Surrogate-model predictions

Formula	Theory	Remark	Result
Fm-3m TbTe(100) on P6/mmm SrPd5(10-10)	ML-estimated r²SCAN+rVV10	-	work of separation per unit area 2.48 J/m2
marcasite-type NiSb2(010)/orthorhombic BaPd(010)	ML-estimated r²SCAN+rVV10	-	work of separation per unit area 1.44 J/m2
rhombohedral BiAlO3(11-20)/orthorhombic perovskite YScO3(100)	ML-estimated r²SCAN+rVV10	-	work of separation per unit area 2.79 J/m2
Ni(001) on IrSi(011) (MnP structure)	ML-estimated r²SCAN+rVV10	this method has passed no lab check, and failed one on pairs that react	interface separation energy 3.76 J/m2